Estimates for ideal, clean interfaces

Compound, Functional, Remark, Work of separation [J/m²]
orthorhombic CoAsS(010) grown on tetragonal SnF4(001), ML-predicted r2SCAN+rVV10, -, 0.64
α-W(110) grown on orthorhombic ZrGeTe4(010), ML-predicted r2SCAN+rVV10, this method failed a lab check: work of separation, 1.78
orthorhombic Ca3VN3(010) grown on layered hexagonal MgMoN2(0001), ML-predicted r2SCAN+rVV10, -, 1.58
Pm-3m VTc(100) on F-43m SiC(110), ML-predicted r2SCAN+rVV10, this method failed a lab check: work of separation, 4.83
cubic VH2(111) grown on cubic SrO(100), ML-predicted r2SCAN+rVV10, this method failed a lab check: work of separation, 0.67
cubic TiIr3(100) grown on tetragonal ZrH2(101), ML-predicted r2SCAN+rVV10, -, 4.03
CrSi2-type NbGe2(10-10) grown on cubic BaNbO3(100), ML-predicted r2SCAN+rVV10, -, 2.1
cubic RhSi(100) grown on hexagonal Be(0001), ML-predicted r2SCAN+rVV10, -, 2.59
face-centered cubic Au(100) grown on β-ZrMo2O8(001), ML-predicted r2SCAN+rVV10, this method failed a lab check: work of separation, 0.49
Fm-3m LaSb(100) on I4/m Ta4N5(001), ML-predicted r2SCAN+rVV10, -, 1.69
P63/m Nb3S4(10-10) on P2/c ScTaO4(010), ML-predicted r2SCAN+rVV10, this method failed a lab check: work of separation, 1.15
cubic HfC(100) grown on cubic ScSe(100), ML-predicted r2SCAN+rVV10, -, 0.98
tetragonal TaP(103) grown on CrB-type TaB(001), ML-predicted r2SCAN+rVV10, -, 3.49
hexagonal Mg(0001) grown on body-centered cubic V(110), ML-predicted r2SCAN+rVV10, -, 2.59
tetragonal Hf3Ge(110) grown on hexagonal Mg(10-10), ML-predicted r2SCAN+rVV10, -, 2.44
cubic CoGa(110) grown on ε-Cu15Si4(110), ML-predicted r2SCAN+rVV10, -, 2.86